Output of a DFT surrogate for possibly hypothetical materials (not first-principles results).

ML-r²SCAN gives Ru$_6$Cu$_5$Ga$_2$Zn$_7$ (P1, triclinic) a states at the Fermi level of 0.422 per eV per atom.

ML-r²SCAN gives ZnAg$_2$Sc$_3$ (P4/mmm, tetragonal) a states at the Fermi level of 0.679 per eV per atom.

ML-r²SCAN predicts that Zn$_2$AgSi$_2$ (I4/mmm, tetragonal) has a states at the Fermi level of 0.226 per eV per atom.

ML-r²SCAN predicts that HfCuH4 (C2/m) has a states at the Fermi level of 0.163 per eV per atom.

ML-r²SCAN predicts that AgPtBa$_2$P$_2$ (P$\bar{6}$m2, hexagonal) has a states at the Fermi level of 0.221 per eV per atom.

ML-r²SCAN predicts that Zn$_3$Pd$_4$InSr$_2$ (P$\bar{4}$m2, tetragonal) has a states at the Fermi level of 0.415 per eV per atom.

ML-r²SCAN gives Cr$_6$LaS$_8$ (R$\bar{3}$, rhombohedral) a states at the Fermi level of 0.183 per eV per atom.

ML-r2SCAN+rVV10 gives Bi$_3$Sr$_2$Ca$_3$ (P6$_3$/mcm, hexagonal) a states at the Fermi level of 0.0463 per eV per atom.

ML-r²SCAN gives AgAl6 (R-3) a states at the Fermi level of 0.349 per eV per atom.

ML-r²SCAN gives Ta2WCu (P4/nmm) a states at the Fermi level of 0.688 per eV per atom.

ML-r²SCAN predicts that Au$_{12}$FeMg$_3$ (P4/mmm, tetragonal) has a states at the Fermi level of 0.362 per eV per atom.

ML-r²SCAN gives CuScRhHf (Pmmm, orthorhombic) a states at the Fermi level of 0.707 per eV per atom.

ML-r²SCAN gives RhZn$_3$La$_2$Ge$_4$ (P$\bar{4}$m2, tetragonal) a states at the Fermi level of 0.435 per eV per atom.

ML-r2SCAN+rVV10 gives NiZn$_3$Ca$_4$Sb$_8$ (I4/mmm, tetragonal) a states at the Fermi level of 0.309 per eV per atom.

ML-r²SCAN predicts that Ni$_4$NbTi$_3$B$_8$ (Pnma, orthorhombic) has a states at the Fermi level of 0.401 per eV per atom.

ML-r²SCAN gives SrCr13C4N4 (C2/c) a states at the Fermi level of 0.332 per eV per atom.

ML-r2SCAN+rVV10 predicts that BiPtBa (Pnma, orthorhombic) has a states at the Fermi level of 0.620 per eV per atom.

ML-r²SCAN predicts that PtSr$_2$Si$_3$ (Fmmm, orthorhombic) has a states at the Fermi level of 0.373 per eV per atom.

ML-r²SCAN gives Ti5Cr5F6 (P4/mmm) a states at the Fermi level of 0.358 per eV per atom.

ML-r²SCAN predicts that Mg2Ni5Au2 (C2/m) has a states at the Fermi level of 0.79 per eV per atom.

ML-r²SCAN gives Pd$_3$Hg$_6$Ga$_3$Mg$_2$ (Cmcm, orthorhombic) a states at the Fermi level of 0.302 per eV per atom.

ML-r²SCAN gives ordered Ba$_{0.5}$Ca$_{1.5}$Zn (C2/m, monoclinic) a states at the Fermi level of 0.87 per eV per atom.

ML-r²SCAN predicts that IrNi$_5$Ti$_6$ (Immm, orthorhombic) has a states at the Fermi level of 0.90 per eV per atom.

ML-r²SCAN gives Sn$_5$GaAg$_4$ (Immm, orthorhombic) a states at the Fermi level of 0.377 per eV per atom.

ML-r²SCAN gives Bi$_3$Sn$_7$Cu$_2$In$_7$ (P6$_3$/mmc, hexagonal) a states at the Fermi level of 0.440 per eV per atom.

ML-r²SCAN predicts that Al$_5$Co$_6$Ti (Cmmm, orthorhombic) has a states at the Fermi level of 0.258 per eV per atom.

ML-r²SCAN gives Ga$_3$Cr$_2$Ta$_4$Ca$_4$C$_6$ (Cmcm, orthorhombic) a states at the Fermi level of 0.298 per eV per atom.

ML-r²SCAN gives La2Rh2Ir5 (R-3m) a states at the Fermi level of 0.89 per eV per atom.

ML-r²SCAN predicts that LaMg6Cu2 (P4/mmm) has a states at the Fermi level of 0.507 per eV per atom.

ML-r²SCAN predicts that MgNi9La2 (P4/mbm) has a states at the Fermi level of 0.662 per eV per atom.

ML-r²SCAN predicts that PtPd$_4$Hf$_3$Sr$_6$ (P4/mcc, tetragonal) has a states at the Fermi level of 0.602 per eV per atom.

ML-r²SCAN predicts that Rh$_2$Co$_6$Zr$_{12}$Ca (F$\bar{4}$3m, cubic) has a states at the Fermi level of 0.71 per eV per atom.